Output of a DFT surrogate for real and hypothetical materials (not first-principles results):

Formula & Space group & System & Method & Energy of formation [eV] \\
\hline
MgGa4SnAu4 & P-421m & neutral Sn vacancy, Sn-rich & ML-r2SCAN meta-GGA & 1.11 \\